Estimates from a network trained on simulations for known or invented materials

Calculations on K2Co(SeO4)2 in P-1, no. 2 with ML-r2SCAN+U yield an average electron effective mass of 0.7 mₑ.
With ML-r2SCAN+rVV10 with HSE06 band edges, we obtain for Pm-3m NbRh3(100) on P42/mnm SnO2(101) (remark: this method failed a lab check) an n-type barrier height of 0.0 eV.
Calculations on Re(0001) bonded to Na2O(110) (antifluorite type) with ML-r2SCAN+rVV10 (remark: this method failed a lab check) yield a work of separation (WoS) of 1.3 J/m2.
With ML-r2SCAN+rVV10, we obtain for C2/m CuAl(11-2) on I4/mmm KAgO(101) (remark: this method failed a lab check) a work of interfacial separation of 1.4 J/m2.
With ML-r2SCAN+rVV10 with HSE06 band edges, we obtain for tetragonal AuI(001) grown on cubic C(110) a VBO (AuI − C) of 1.4 eV.
With ML-DFT-r2SCAN, we obtain for the aluminum tungsten nitride AlW3N4 in Pm-3m, no. 221 a free-carrier plasma frequency of 7.5 eV.
Calculations on the (001) surface of In2Te2Se in P4/n with an ML model of the study of adsorption in HSE06 (starting from r2SCAN+rVV10's structures) yield a HSE06 adsorption energy of O of 2.1 eV.
Calculations on an In0.3125Ga0.6875As/Ge heterostructure, (001) orientation, at the in-plane lattice constant of GaAs with ML-HSE06+SOC (remark: this method failed a lab check) yield a VBO (In0.3125Ga0.6875As − Ge) of -0.4 eV.